Machine-learning estimates, not calculations

Within ML-HSE06, Si on O's site next to interstitial Co in monoclinic HfO2 [P21/c] is found to have a binding energy (positive if they attract) (Si_O(-1) + Co_i(+1) → Si_O–Co_i(0)) of 1.57 eV.
Within ML-HSE06, Niᵢ migration in gallium oxide [C2/m] (β-phase, charge state 0) is found to have a migration barrier of 0.37 eV.
Within ML-HSE06, a chlorine–nitrogen defect pair (Clᵢ–N_O) in tetragonal strontium titanate [I4/mcm] is found to have a binding energy (positive if they attract) (N_O(-1) + Cl_i(0) → N_O–Cl_i(-1)) of 0.17 eV.
A tin–fluorine defect pair (Sn_Y–F_O) in cubic yttrium oxide was studied in ML-estimated HSE06, where its binding energy (positive if they attract) (F_O(+1) + Sn_Y(-1) → F_O–Sn_Y(0)) equals 0.7 eV.